Estimates, from a fitted model

For each compound: ML-estimated formation enthalpy [eV atom⁻¹]; ML-estimated melting point [K]; ML-estimated highest phonon frequency [cm⁻¹]
Cs$_2$LiCeCl$_6$ | -2.49 987 285
Rb2MoBr6 | -1.35 815 256
Co$_2$In$_3$ | -0.03 1138 236
Cd$_3$Ni | -0.05 918 187
Na6As4Cd3 | -0.49 1075 217
Li$_2$ZnP$_2$O$_7$ | -2.54 1160 1185
Cs$_4$GaAsO$_6$ | -1.94 1151 810
LiClO$_2$F$_2$ | -1.04 323 988
CoSe$_3$ | -0.34 1091 295
Ba$_{14}$Si$_{19}$ (space group R$\bar{3}$c) | -0.51 1352 428
AuRu | 0.27 1625 186
La$_3$Si$_2$ | -0.74 1658 268
DyOF | -4.22 2429 509
NaAlK$_2$PdO$_5$ | -1.91 1364 707
Gd$_3$N | -0.88 1777 294
Rb$_9$Nd$_3$MgBr$_{20}$ | -2.10 944 205
K2LiLuCl6 | -2.42 943 308
Sr2YCu3O7 | -2.16 1629 598
Sn$_3$Mo | -0.04 1239 233
GaAg2 | -0.05 790 179
MoV$_2$ | -0.10 2251 317
ZrAg$_2$ | -0.12 1462 192
Cd$_2$As$_2$S$_7$ | -0.31 817 433
Ce$_4$Co$_4$Pb | -0.34 1062 244
Rb$_4$Cr$_2$NCl$_7$ | -1.68 811 596
BaNd2S4 | -2.41 1954 311
La$_2$CrN$_3$ | -1.39 1953 687
CuSeO$_4$ | -0.82 854 937
CrCo2H6O6 | -1.28 961 3055
HfSiNi2 | -0.75 1833 333
Au$_4$Cl$_7$ | -0.30 524 349
Cs$_4$MgPt$_2$Br$_{14}$ | -1.25 790 261